MgPbF6 [R-3] by ML-r²SCAN → isotope-pure κph at T = 300 K, averaged over directions (BTE, r2SCAN) 4.6 W/m·K
SmZnPO [P43], at 300 K by ML-r²SCAN → κ_lat without phonon-isotope scattering 7.1 W/m·K
CsLaCdFe6Te3Se9 [I-4] by ML-r²SCAN → isotope-pure κph at T = 300 K, averaged over directions (BTE, r2SCAN) 0.58 W/m·K
monoclinic Cu1 Li1 Np1 Se3 [C2/m], at a temperature of 300 K by ML-r²SCAN → κ_lat without phonon-isotope scattering 1.84 W/m·K
rhombohedral As4 Bi6 Ca8 Sr1 Te6 [R-3] by ML-r²SCAN → isotope-pure κph at T = 300 K, averaged over directions (BTE, r2SCAN) 1.20 W/m·K
Nd6Sc2Al2PdO16 [C2], temperature: 300 by ML-r²SCAN → isotope-pure κph at T = 300 K, averaged over directions (BTE, r2SCAN) 2.56 W/m·K
tetragonal Nd10 S19 [P42/n], at a temperature of 300 K by ML-r²SCAN → κ_lat without phonon-isotope scattering 2.59 W/m·K
orthorhombic Ga1 K1 Ni2 O4 [Pnma], temperature: 300 by ML-r²SCAN → isotope-pure κph at T = 300 K, averaged over directions (BTE, r2SCAN) 8.9 W/m·K
KInSb3C [Pnma], temperature: 300 by ML-r²SCAN → isotope-pure κph at T = 300 K, averaged over directions (BTE, r2SCAN) 1.47 W/m·K
tetragonal Al1 O7 Sb1 Sr3 [I4mm], at a temperature of 300 K by ML-r²SCAN → κ_lat without phonon-isotope scattering 5.2 W/m·K
orthorhombic Be3 Te4 Zn1 [Pmn21], temperature: 300 by ML-r2SCAN+rVV10 → isotope-pure κph at T = 300 K, averaged over directions (BTE, r2SCAN) 23.2 W/m·K
triclinic Ag3 Sc7 Te12 [P1] by ML-r2SCAN+rVV10 → isotope-pure κph at T = 300 K, averaged over directions (BTE, r2SCAN) 0.93 W/m·K
hexagonal Mo1 O4 Se4 W3 [P-6m2], at a temperature of 300 K by ML-r2SCAN+rVV10 → κ_lat without phonon-isotope scattering 70 W/m·K
SrZnOSe [P63mc], at 300 K by ML-r²SCAN → κ_lat without phonon-isotope scattering 5.2 W/m·K
SrZnSnSe4 [Pnnm], at 300 K by ML-r²SCAN → κ_lat without phonon-isotope scattering 1.52 W/m·K
tetragonal Bi1 S4 Tl2 [P4/nnc] by ML-r²SCAN → isotope-pure κph at T = 300 K, averaged over directions (BTE, r2SCAN) 0.62 W/m·K
tetragonal Cu2 Mg1 Si1 Te4 [I-42m] by ML-r2SCAN+rVV10 → isotope-pure κph at T = 300 K, averaged over directions (BTE, r2SCAN) 6.3 W/m·K
Ge6W8Mo3P6Te5Se2O15 [P3], temperature: 300 by ML-r2SCAN+rVV10 → isotope-pure κph at T = 300 K, averaged over directions (BTE, r2SCAN) 33 W/m·K
orthorhombic Gd2 Mg1 Se4 [Pnma], at a temperature of 300 K by ML-r2SCAN+rVV10 → κ_lat without phonon-isotope scattering 2.24 W/m·K
triclinic Hf3 O15 P2 Zn4 [P1] by ML-r²SCAN → isotope-pure κph at T = 300 K, averaged over directions (BTE, r2SCAN) 2.78 W/m·K
monoclinic Al1 As1 Cu1 O4 Sn1 [C2], at a temperature of 300 K by ML-r²SCAN → κ_lat without phonon-isotope scattering 3.18 W/m·K
tetragonal Cs3 Fr2 Ga5 P10 Rb10 [I-4], at a temperature of 300 K by ML-r2SCAN+rVV10 → κ_lat without phonon-isotope scattering 0.36 W/m·K
rhombohedral Ni1 O3 Sn1 [R-3], at a temperature of 300 K by ML-r2SCAN+U → κ_lat without phonon-isotope scattering 15.1 W/m·K
trigonal Al1 As1 Hf6 In2 S15 Se3 [P3m1] by ML-r²SCAN → isotope-pure κph at T = 300 K, averaged over directions (BTE, r2SCAN) 3.9 W/m·K